These calculated values have been blurred a little, so none is exact.

The approximate r2SCAN+rVV10 with HSE06 band edges number for the valence band offset of the film with respect to the substrate of cubic Na$_{2}$Se(110) on tetragonal Cu$_{2}$ZnSiTe$_{4}$(110) is -0.8 eV.
According to approximate r2SCAN+rVV10 with HSE06 band edges, the valence band offset of the film with respect to the substrate for R-3 ZnTiO3(0001) on Pnma SrCaSi(100) equals about -3.62 eV.
For cubic SiGe(110) on cubic Gd$_{2}$O$_{3}$(110) (remark: 4f levels left out), the approximate r2SCAN+rVV10 with HSE06 band edges valence band offset of the film with respect to the substrate is about 3.6 eV.
Modelling trigonal MgBr$_{2}$(0001) on orthorhombic InPO$_{4}$(010) with approximate r2SCAN+rVV10 with HSE06 band edges, one finds that the valence band offset of the film with respect to the substrate is 1.51 eV.
Going by approximate r2SCAN+rVV10 with HSE06 band edges, the valence band offset of the film with respect to the substrate for Pnnm Bi2O2S(110) on R-3m Ba3Nb2O8(01-12) should be about 2.50 eV.
The approximate r2SCAN+rVV10 with HSE06 band edges data give the valence band offset of the film with respect to the substrate for orthorhombic Sr$_{3}$GeO(100) on cubic C(110) as about 1.8 eV.
With exchange and correlation described by approximate r2SCAN+rVV10 with HSE06 band edges, the valence band offset of the film with respect to the substrate for monoclinic ZnWO$_{4}$(111) on tetragonal Sr$_{3}$SiO$_{5}$(101) is -0.72 eV.
Within approximate r2SCAN+rVV10 with HSE06 band edges, the valence band offset of the film with respect to the substrate for rhombohedral Sr$_{3}$P$_{2}$O$_{8}$(0001) on perovskite YScO$_{3}$(110) comes to -1.41 eV.
For monoclinic ScAl$_{3}$N$_{4}$(010) [wurtzite (11-20)] on trigonal Tm$_{2}$O$_{2}$S(0001) (remark: 4f levels left out), we find the approximate r2SCAN+rVV10 with HSE06 band edges valence band offset of the film with respect to the substrate to be about -0.6 eV.
